# Machine-learning estimates for possibly hypothetical materials (not simulated directly)

We ran ML-DFT-HSE06 on cadmium-site vanadium in Ag2CdGeTe2Se2 [C2, #5] (remark: further charges may be stable) and found that its (+/0) CTL above the VBM is 0.37 eV.
When Ti on Zn's site in Cd3ZnSe4 [P-43m] is calculated with ML-DFT-HSE06 (remark: further charges may be stable), the (+/0) CTL above the VBM is 1.50 eV.
We ran ML-r2SCAN with HSE06 band edges on Al on Be's site in Be4V2O9 [P21] (remark: further charges may be stable) and found that its (+/0) CTL above the VBM is 3.26 eV.
When Nb on Zr's site in Ba2Zr7O16 [R-3] is calculated with ML-r2SCAN with HSE06 band edges (remark: further charges may be stable), the (+/0) CTL above the VBM is 4.27 eV.